Estimated by a model fitted to DFT

crystal; symmetry; case; functional; remark; result
alpha-quartz silicon dioxide; #154; P_Si–Cuᵢ pair; ML-hybrid DFT (HSE06); shallow levels aren't counted; (3+/2+) CTL above the VBM 0.64 eV
wurtzite beryllia; -; Ca_Be–Ca_Be pair; estimated hybrid DFT (HSE06); shallow levels aren't counted; (2+/+) CTL below the CBM 9.46 eV
disilicon dinitride oxide; #36; As_N–Cu_Si pair; ML-estimated hybrid DFT (HSE06); shallow levels aren't counted; (2-/3-) CTL above the VBM 4.66 eV
wurtzite gallium(III) nitride; #186; S_N–W_Ga pair; ML-hybrid DFT (HSE06); shallow levels aren't counted; (4+/3+) CTL below the CBM 2.57 eV
periclase (magnesia); -; V_Mg–Coᵢ pair; ML-predicted hybrid DFT (HSE06); shallow levels aren't counted; (-/2-) CTL above the VBM 6.39 eV
cubic calcium fluoride; -; Li_Ca–Liᵢ pair; surrogate hybrid DFT (HSE06); -; Eb (energy released on pairing) for (Li_Ca–Liᵢ)[+] formed from Li_Ca[0] + Liᵢ[+] 0.63 eV
zincblende cadmium telluride; #216; Hfᵢ diffusion, net charge +4; surrogate hybrid DFT (HSE06); -; migration barrier 1.53 eV
BN; F-43m; Cu on B's site next to Na on B's site; ML-hybrid DFT (HSE06); shallow levels aren't counted; (+/0) CTL above the VBM 0.33 eV
m-zirconium oxide; -; pair made of a Cl-on-O substitution and an interstitial vanadium atom; ML-estimated hybrid DFT (HSE06); -; Eb (energy released on pairing) for (Cl_O–vanadiumᵢ)[-] formed from Cl_O[0] + vanadiumᵢ[-] 0.68 eV
4H-silicon carbide; -; Zn_Si–Cᵢ pair; surrogate hybrid DFT (HSE06); -; Eb (energy released on pairing) for EF at the VBM 2.58 eV
rutile SnO2; P42/mnm; Si on Sn's site next to interstitial H; surrogate hybrid DFT (HSE06); -; Eb (energy released on pairing) for (Si_Sn–Hᵢ)[2+] formed from Si_Sn[+] + Hᵢ[+] 0.03 eV
beta-Ga2O3; C2/m; P on O's site next to Sn on Ga's site; ML-predicted hybrid DFT (HSE06); -; Eb (energy released on pairing) for (P_O–Sn_Ga)[2+] formed from P_O[+] + Sn_Ga[+] -0.36 eV
alpha-Al2O3; R-3c; Zn on Al's site next to interstitial vanadium (V, which isn't a vacancy); surrogate hybrid DFT (HSE06); shallow levels aren't counted; (0/-) CTL above the VBM 6.64 eV
wurtzite zinc(II) oxide; #186; migration of the Ge_Zn–V_Zn pair, doubly negative; ML-estimated hybrid DFT (HSE06); -; migration barrier 1.56 eV
bixbyite indium sesquioxide; -; O_In–W_In pair; ML-estimated hybrid DFT (HSE06); shallow levels aren't counted; (4+/3+) CTL above the VBM 1.13 eV
cubic diamond (carbon); -; B_C–Hf_C pair; ML-predicted hybrid DFT (HSE06); -; Eb (energy released on pairing) for (B_C–Hf_C)[0] formed from B_C[-] + Hf_C[+] 1.54 eV